Rough figures, taken from calculations and perturbed at random.

Question: For a N–C defect pair (NO–CO) in β-gallium oxide, what is the transition level ε(+3/+1) measured from the VBM in approximate HSE? Answer: 2.68 eV.
If you need the transition level ε(+1/0) measured from the VBM for Al on In's site next to Mg on In's site in bixbyite In2O3 (Ia-3) (remark: the host may rearrange around Al_In–Mg_In(+1)), approximate HSE gives about 0.54 eV.
Entry for a Ti–Ga defect pair (TiHf–GaHf) in monoclinic ordered Hf0.5Zr0.5O2 (Pc, no. 7, ordered alloy structure) (remark: the host may rearrange around Ga_Hf–Ti_Hf(+1)): approximate HSE transition level ε(+1/0) measured from the VBM = about 0.8 eV.
For Be on Ga's site next to Li on Ga's site in wurtzite GaN (P63mc) (remark: the host may rearrange around Be_Ga–Li_Ga(0)), the transition level ε(0/-2) measured from the VBM at the approximate r²SCAN level of theory is about 0.55 eV.
The transition level ε(-2/-4) measured from the VBM for a vacancy–Si defect pair (VO–SiHf) in monoclinic hafnium oxide (remark: some electrons of Si_Hf–v_O(-4) may be the host's own), according to approximate PBE0, is about 5.37 eV.
We report the approximate r²SCAN transition level ε(0/-3) measured from the VBM for a H–vacancy defect pair (H_{i}–V_{Si}) in tetragonal zirconium silicate (I4_1/amd, no. 141) (remark: the host may rearrange around v_Si–H_i(0)) as 1.60 eV.
This section concerns a vacancy–N defect pair (VO–NO) in cubic yttrium oxide, whose transition level ε(+2/+1) measured from the VBM in approximate r²SCAN is about 1.20 eV.
At the approximate r²SCAN level, the transition level ε(+3/+2) measured from the VBM for a Sr–N defect pair (SrZr–NO) in monoclinic zirconia is 0.39 eV.
With approximate HSE, the transition level ε(+1/0) measured from the VBM for an O–Al defect pair (O_{i}–Al_{Ga}) in beta-gallium oxide is 1.1 eV.
For reference, the approximate HSE transition level ε(+1/0) measured from the VBM for a zinc–oxygen divacancy (VZn–VO) in zinc oxide is about 0.47 eV.
Estimated transition level ε(0/-2) measured from the VBM for a phosphorus–indium divacancy (VP–VIn) in indium phosphide (approximate r²SCAN): 0.74 eV.
When a Hf–Hf defect pair (HfSi–HfSi) in low quartz (silica) is treated with approximate HSE, the transition level ε(+1/0) measured from the VBM is about 0.57 eV.
In the case of a Mg–Ge defect pair (MgAl–GeAl) in aluminum nitride, the transition level ε(+1/0) measured from the VBM from approximate r²SCAN is -0.85 eV.
The approximate r²SCAN data give the transition level ε(+2/+1) measured from the VBM for a vacancy of O next to a vacancy of Zr in monoclinic ZrO2 (P21/c) (remark: the host may rearrange around v_O–v_Zr(+2); a lower state of v_O–v_Zr(+2) may be missing; the host may rearrange around v_O–v_Zr(+1)) as about 0.0 eV.
Result for a vacancy–Ca defect pair (VO–CaHf) in monoclinic hafnium oxide, approximate PBE0 level, transition level ε(0/-1) measured from the VBM: about 4.91 eV.
The approximate PBE0 transition level ε(-1/-3) measured from the VBM for an O–Hf defect pair (ON–HfSi) in beta-silicon nitride (remark: the host may rearrange around Hf_Si–O_N(-1)) is 5.08 eV.
The short answer is that the approximate PBE0 transition level ε(+1/0) measured from the VBM for a F–C defect pair (FO–CO) in alpha-alumina (R-3c, no. 167) is about 3.1 eV.
